## RbBr₆Cl(001) [P1]
ML-r2SCAN+rVV10 results
surface energy: 0.15 J/m²